Machine-learning estimates, not calculations

1. cubic InAs (111)A with a MAX-phase Ti₂GaN (0001) overlayer: ML-r2SCAN+rVV10 (remark: this method failed a lab check: work of separation) work of separation 3.3 J/m²
2. orthorhombic GeS (100) with a cubic GaSb (111)A overlayer: ML-r2SCAN+rVV10 work of separation 0.4 J/m²
3. I4/mmm KrF2(101) on P3121 Te(10-10): ML-r2SCAN+rVV10 work of separation 1.3 J/m²
4. cubic Li₂Te (111) with a CsCl-type YbIn (111) overlayer: ML-r2SCAN+rVV10 (remark: this method failed a lab check: work of separation) work of separation 0.6 J/m²
5. CaFe2O4-type SrY₂O₄ (001) with a tetragonal NbP (101) overlayer: ML-r2SCAN+rVV10 (remark: this method failed a lab check: work of separation) work of separation 1.4 J/m²
6. fcc Al (111) with a tetragonal FePt (101) overlayer: ML-r2SCAN+rVV10 work of separation 3.7 J/m²
7. hexagonal WC (101̄0) with an AlB2-type YSi₂ (112̄0) overlayer: ML-r2SCAN+rVV10 work of separation 2.6 J/m²
8. cubic LaPb₃ (111) with a bcc Na (111) overlayer: ML-r2SCAN+rVV10 work of separation 0.8 J/m²
9. InSe (0001) [P6̄m2] with a CsCl-type NdCd (111) overlayer: ML-r2SCAN+rVV10 (remark: this method failed a lab check: work of separation) work of separation 1.7 J/m²
10. trigonal Ni₂In₃ (101̄0) with a L12 ScRh₃ (100) overlayer: ML-r2SCAN+rVV10 work of separation 3.6 J/m²
11. cubic NaBr (100) with a rock-salt ThP (100) overlayer: ML-r2SCAN+rVV10 (remark: this method failed a lab check: work of separation) work of separation 0.8 J/m²
12. rhombohedral RbHoSe₂ (101̄4) with a bcc Cr (110) overlayer: ML-r2SCAN+rVV10 (remark: this method failed a lab check: work of separation) work of separation 1.5 J/m²
13. CaZrO₃ (001) with an Al (111) overlayer: ML-r2SCAN+rVV10 (remark: this method failed a lab check: a work of adhesion's change between two substrates) work of separation 1.2 J/m²
14. cubic Ba₂MgWO₆ (100) with a cubic BaZrO₃ (100) overlayer: ML-r2SCAN+rVV10 work of separation 2.7 J/m²
15. CuAu(101) on Ta2O5(110) (B-type pentoxide structure): ML-r2SCAN+rVV10 (remark: this method failed a lab check: a work of adhesion's change between two substrates) work of separation 0.9 J/m²
16. hexagonal HfB₂ (0001) with a hexagonal NbAu₂ (101̄0) overlayer: ML-r2SCAN+rVV10 work of separation 6 J/m²
17. Fm-3m NdS(100) on P63/mcm Zr5Ge3(10-10): ML-r2SCAN+rVV10 work of separation 2 J/m²
18. orthorhombic Ca₂Sn (001) with a bcc V (110) overlayer: ML-r2SCAN+rVV10 (remark: this method failed a lab check: work of separation) work of separation 2.1 J/m²
19. rhombohedral TlBiTe₂ (011̄2) with a cubic LaRu₂ (111) overlayer: ML-r2SCAN+rVV10 (remark: this method failed a lab check: work of separation) work of separation 2 J/m²
20. hexagonal Ti (101̄1) with a hcp Lu (101̄0) overlayer: ML-r2SCAN+rVV10 work of separation 3.3 J/m²
21. ε-Cu₁₅Si₄ (110) with a cubic SrPd₂ (110) overlayer: ML-r2SCAN+rVV10 work of separation 2.9 J/m²
22. zinc-blende AlSb (100) with a tetragonal TiAl₃ (001) overlayer: ML-r2SCAN+rVV10 (remark: this method failed a lab check: work of separation) work of separation 2.2 J/m²
23. antiperovskite Sr₃BiN (110) with a tetragonal SrMoO₄ (001) overlayer: ML-r2SCAN+rVV10 work of separation 0.6 J/m²
24. P3121 GaAsO4(0001) on Fddd Ag2SO4(001): ML-r2SCAN+rVV10 work of separation 1.2 J/m²